Rough figures, taken from calculations and perturbed at random

## ferroelectric orthorhombic hafnia, interstitial oxygen complexed with a substitutional titanium impurity at the hafnium site (O$_\text{i}$–Ti$_\text{Hf}$)
approximate HSE06 results
ε(2−/0) − E$_{v}$: 2.68 eV

## 4H-SiC (space group P63mc), F on C's site next to N on C's site
approximate HSE06 results
ε(−/0) − E$_{v}$: 2.96 eV